Surrogate-model predictions:

We ran ML-r²SCAN+rVV10 on the (11-1) Li4TeO5 surface in P-1 and found that its ionization potential (IP) is 6.12 eV.
When the (110) Mg6ZrS8 surface in Fm-3m is calculated with ML-r²SCAN, the ionization potential (IP) is 5.75 eV.
We ran ML-r²SCAN on the (10-13) ZnSi2MoAs2O13 surface in P-6m2 and found that its ionization potential (IP) is 7.79 eV.
When the (10-1) surface of Ba2SnTe4 in P21/m is calculated with ML-r²SCAN, the ionization potential (IP) is 4.22 eV.
When the (112) Pr2NbSbO8 surface in I-4m2 is calculated with ML-r²SCAN (remark: 4f levels left out), the ionization potential (IP) is 6.75 eV.
We ran ML-r²SCAN+rVV10 on the (001) Te12Mo5RuW surface in I41/amd and found that its ionization potential (IP) is 4.73 eV.
When the (001) surface of SiTe2 in P21/c is calculated with ML-r²SCAN+rVV10, the ionization potential (IP) is 5.32 eV.
When the (001) SbAsSeS2 surface in Pnma is calculated with ML-r²SCAN+rVV10, the ionization potential (IP) is 5.50 eV.
We ran ML-r²SCAN+rVV10 on the (112) surface of Li2SiTeS2 in Immm and found that its ionization potential (IP) is 5.60 eV.
When the (10-14) surface of K8OBr3Cl3 in R-3m is calculated with ML-r²SCAN, the ionization potential (IP) is 3.31 eV.
We ran ML-r²SCAN+rVV10 on the (102) ordered CdS0.25Se0.75 surface in I-42m and found that its ionization potential (IP) is 6.04 eV.
We ran ML-r²SCAN on the (100) Sr2MgSe3 surface in Pnma and found that its ionization potential (IP) is 4.92 eV.
When the (001) LiB3S5 surface in C2/m is calculated with ML-r²SCAN+rVV10, the ionization potential (IP) is 6.00 eV.
When the (023) BaTmCuS3 surface in Cmcm is calculated with ML-r²SCAN (remark: 4f levels left out), the ionization potential (IP) is 4.23 eV.
We ran ML-r²SCAN on the (001) BaNb2O6 surface in P21/c and found that its ionization potential (IP) is 6.19 eV.
We ran ML-r²SCAN on the (110) surface of CdI2 in P42/mnm and found that its ionization potential (IP) is 6.48 eV.
When the (100) surface of LiYS2 in Pnma is calculated with ML-r²SCAN, the ionization potential (IP) is 6.09 eV.
When the (310) ZnV2O6 surface in C2/c is calculated with ML-r²SCAN, the ionization potential (IP) is 8.45 eV.
We ran ML-r²SCAN+D4 on the (11-20) Th2SnO5 surface in P-3m1 and found that its ionization potential (IP) is 4.69 eV.
We ran ML-r²SCAN+rVV10 on the (-411) Tl2PbZnBr6 surface in P1 and found that its ionization potential (IP) is 6.51 eV.
We ran ML-r²SCAN+rVV10 on the (011) BaMg2P2 surface in Fddd and found that its ionization potential (IP) is 3.69 eV.
When the (110) chalcopyrite CdSiP2 surface is calculated with ML-r²SCAN, the ionization potential (IP) is 5.75 eV.
We ran ML-r²SCAN+rVV10 on the (001) surface of Na3ErBr6 in P21/c (remark: 4f levels left out) and found that its ionization potential (IP) is 7.05 eV.
We ran ML-r²SCAN on the (001) Li2Ti3O7 surface in Pmm2 and found that its ionization potential (IP) is 6.63 eV.
We ran ML-r²SCAN+rVV10 on the (101) CrSc3S6 surface in P21/m and found that its ionization potential (IP) is 5.93 eV.
We ran ML-r²SCAN on the (100) Lu16Zr15PO55N surface in Pm and found that its ionization potential (IP) is 5.87 eV.
We ran ML-r²SCAN+rVV10 on the (100) ZnAs2O2F4 surface in C2/m and found that its ionization potential (IP) is 6.96 eV.
We ran ML-r²SCAN on the (11-20) YGd3C3 surface in R3c and found that its ionization potential (IP) is 2.68 eV.
We ran ML-r²SCAN+U+rVV10 on the (0001) ZnNi4O8 surface in R-3m and found that its ionization potential (IP) is 5.08 eV.
When the (131) ZnInAlO4 surface in Cmcm is calculated with ML-r²SCAN, the ionization potential (IP) is 6.51 eV.
When the (310) KSr4O4F surface in I4/m is calculated with ML-PBEsol, the ionization potential (IP) is 3.39 eV.
When the (100) CaO2 surface in I4/m is calculated with ML-r²SCAN, the ionization potential (IP) is 4.94 eV.